# Predictions of a model fitted to DFT for real and hypothetical materials

crystal & method & remark & zero-frequency dielectric constant \\
\hline
amorphous Ti78Ta12Al10 oxide & ML-r2SCAN meta-GGA & a learned potential made the glass & 27 \\
amorphous B37Ba7Te20Se36 & ML-r2SCAN meta-GGA & a learned potential made the glass & 11 \\